Learned estimates of DFT results:

ML-HSE06 + spin-orbit coupling predicts that the In₀.₃₁₂₅Ga₀.₆₈₇₅As–Al₀.₆₂₅Ga₀.₃₇₅As₀.₆₂₅Sb₀.₃₇₅ heterointerface, coherently strained to (001)-oriented InP (remark: this method failed a lab check) has a valence band offset of In₀.₃₁₂₅Ga₀.₆₈₇₅As with respect to Al₀.₆₂₅Ga₀.₃₇₅As₀.₆₂₅Sb₀.₃₇₅ of 0.01 eV.

an ML model of a dielectric-dependent hybrid + spin-orbit coupling gives the β-AlGaO₃–β-Al₀.₇₅In₀.₅Ga₀.₇₅O₃ heterointerface, coherently strained to (010)-oriented β-Ga₂O₃ (remark: this method failed a lab check) a valence band offset of β-AlGaO₃ with respect to β-Al₀.₇₅In₀.₅Ga₀.₇₅O₃ of -0.05 eV.

ML-DD-RSH-CAM predicts that substitutional Pd on the Mg site (PdMg) in MgRb₂Cl₄ in I4/mmm (remark: further charges may be stable) has a (+1/0) defect level above the top of the valence band of 2.79 eV.

ML-r²SCAN+U gives MnGeBO5 in P21/m an estimated energy gap of 1.63 eV.

ML-r²SCAN and r²SCAN+rVV10 gives Ba₂MgTe₃ in Cmc2₁ a high-frequency dielectric constant ε_∞ of 5.24.

ML-r²SCAN+rVV10 predicts that GeTe(100) [Fm3̄m] covered by K₂HgO₂(101) [I4/mmm] (remark: this method failed a lab check) has an interface separation energy of 0.34 J/m2.

ML-r2SCAN predicts that HfCu₄Te₄ in I4̄2m has a high-frequency dielectric constant ε_∞ of 9.7.

ML-r2SCAN gives Na5BS4 in Pmmn a bulk elastic modulus of 28.7 GPa.

ML-r²SCAN+U gives Ni₂V₄Mn₂O₁₅ in C2/m an electron effective mass m* of 7.3 m₀.

ML-r²SCAN+rVV10 predicts that the (010) surface of OsTe3I in C2/c has a valence band maximum below the vacuum level of 5.04 eV.

ML-HSE06 predicts that CrNiAg₂F₇ in Imma has an estimated energy gap of 3.68 eV.

ML-r²SCAN+rVV10 predicts that glassy Ga₀.₆₆Zn₀.₃₄O₁.₃₃ (remark: a learned potential made the glass) has a Young's modulus E of 102 GPa.